Surrogate-model predictions

Q: What does surrogate r2SCAN+rVV10 give for Ca₃BN₃(110) with a SrCaSn(001) overlayer?
A: The work of separation per unit area is 1.2 J/m^2.

Task: estimate the surrogate r2SCAN+rVV10 result for cubic C(110) with a Ba₂ZnSb₂(010) overlayer.
Answer: work of separation per unit area 1.43 J/m^2

Q: What does surrogate r2SCAN+rVV10 give for Bi₂Te₂S(0001) with a Pd₃S(001) overlayer (remark: this method failed a lab check: work of separation)?
A: The work of separation per unit area is 1.26 J/m^2.

Q: What does surrogate r2SCAN+rVV10 give for Co₃O₄(110) with an Ag(110) overlayer (remark: this method failed a lab check: work of separation)?
A: The work of separation per unit area is 1.66 J/m^2.

Q: What does surrogate r2SCAN+rVV10 give for I-43d Cu15Si4(100) on Fm-3m InTe(100)?
A: The work of separation per unit area is 1.32 J/m^2.

Task: estimate the surrogate r2SCAN+rVV10 result for Pn-3m Ag2O(110) on Fd-3m CoAl2O4(110).
Answer: work of separation per unit area 1.71 J/m^2

Q: What does surrogate r2SCAN+rVV10 give for Ti₃InN(111) with a NbP(101) overlayer?
A: The work of separation per unit area is 3.53 J/m^2.

Task: estimate the surrogate r2SCAN+rVV10 result for Sc₂S₃(001) with a MgSc₂S₄(110) overlayer.
Answer: work of separation per unit area 0.87 J/m^2